Estimated by a model fitted to DFT

At the ML-estimated r2SCAN+rVV10 level, Pt(100) [Fm-3m] deposited on YbIn(100) [Pm-3m] shows a work of separation of 4 J/m². At the ML-estimated r2SCAN+rVV10 level, Mg(10-10) [P6<sub>3</sub>/mmc] deposited on SrTl(110) [Pm-3m] shows a work of separation of 1.2 J/m². According to ML-estimated r2SCAN+rVV10, I4/mcm Ta2B(211) on P63/mmc Ru(0001) has a work of separation of 5.6 J/m². According to ML-estimated r2SCAN+rVV10, FeCo(110) [Pm-3m] deposited on BaAg<sub>2</sub>(011) [Imma] has a work of separation of 2 J/m². At the ML-estimated r2SCAN+rVV10 level, ZrSi(010) [Cmcm] deposited on Ca<sub>4</sub>Sb<sub>2</sub>O(001) [I4/mmm] (remark: this method failed a lab check: work of separation) shows a work of separation of 0.8 J/m². According to ML-estimated r2SCAN+rVV10, TlBiTe<sub>2</sub>(01-12) [R-3m] deposited on BeF<sub>2</sub>(10-11) [P3<sub>1</sub>21] has a work of separation of 0.4 J/m². At the ML-estimated r2SCAN+rVV10 level, I4/mmm ZrH2(112) on P63/mmc Co(10-11) shows a work of separation of 2.9 J/m². According to ML-estimated r2SCAN+rVV10, PdSb<sub>2</sub>(111) [Pa-3] deposited on Ir(111) [Fm-3m] has a work of separation of 3 J/m². According to ML-estimated r2SCAN+rVV10, Ta<sub>3</sub>Al<sub>2</sub>C(100) [P4<sub>1</sub>32] deposited on Ca<sub>2</sub>Ta<sub>2</sub>O<sub>7</sub>(100) [Fd-3m] (remark: this method failed a lab check: work of separation) has a work of separation of 2.4 J/m². According to ML-estimated r2SCAN+rVV10, PtCoO<sub>2</sub>(0001) [R-3m] deposited on LaRhO<sub>3</sub>(110) [Pnma] (remark: this method failed a lab check: work of separation) has a work of separation of 3.1 J/m². According to ML-estimated r2SCAN+rVV10, MoSi<sub>2</sub>(101) [I4/mmm] deposited on Ni<sub>3</sub>N(10-11) [P6<sub>3</sub>22] has a work of separation of 5.3 J/m². According to ML-estimated r2SCAN+rVV10, P63/mmc Zr(0001) on P63mc CdS(10-10) (remark: this method failed a lab check: work of separation) has a work of separation of 2.3 J/m². At the ML-estimated r2SCAN+rVV10 level, Zr<sub>2</sub>Si(001) [I4/mcm] deposited on HfGeO<sub>4</sub>(001) [I4<sub>1</sub>/a] (remark: this method failed a lab check: work of separation) shows a work of separation of 3.2 J/m². According to ML-estimated r2SCAN+rVV10, Au(100) [Fm-3m] deposited on Ni<sub>2</sub>In<sub>3</sub>(01-11) [P-3m1] has a work of separation of 2.2 J/m². At the ML-estimated r2SCAN+rVV10 level, Pnma YCuS2(100) on F-43m CdSe(100) shows a work of separation of 1 J/m². According to ML-estimated r2SCAN+rVV10, In(001) [I4/mmm] deposited on Pt<sub>2</sub>Ge<sub>3</sub>(001) [Pnma] has a work of separation of 1.7 J/m². According to ML-estimated r2SCAN+rVV10, ScRh<sub>3</sub>(111) [Pm-3m] deposited on SnWO<sub>4</sub>(010) [Pnna] (remark: this method failed a lab check: work of separation) has a work of separation of 1.7 J/m². According to ML-estimated r2SCAN+rVV10, Mg(10-10) [P6<sub>3</sub>/mmc] deposited on Ta<sub>2</sub>Si(101) [I4/mcm] has a work of separation of 2.3 J/m². According to ML-estimated r2SCAN+rVV10, Na(111) [Im-3m] deposited on MgAl<sub>2</sub>Se<sub>4</sub>(0001) [R-3m] (remark: this method failed a lab check: work of separation) has a work of separation of 0.3 J/m². At the ML-estimated r2SCAN+rVV10 level, SrNb<sub>4</sub>O<sub>6</sub>(001) [P4/mmm] deposited on ZrC(100) [Fm-3m] shows a work of separation of 1.2 J/m². At the ML-estimated r2SCAN+rVV10 level, TaIr<sub>3</sub>(111) [Pm-3m] deposited on Ac(111) [Fm-3m] shows a work of separation of 3.5 J/m². At the ML-estimated r2SCAN+rVV10 level, HoAs(100) [Fm-3m] deposited on NiAl(110) [Pm-3m] shows a work of separation of 1.5 J/m². At the ML-estimated r2SCAN+rVV10 level, R-3m Ba3V2O8(0001) on P-3m1 Mg3Nb6O11(0001) shows a work of separation of 1.9 J/m². According to ML-estimated r2SCAN+rVV10, LaRh<sub>2</sub>(100) [Fd-3m] deposited on Ti<sub>2</sub>O(01-11) [P-3m1] has a work of separation of 3.7 J/m².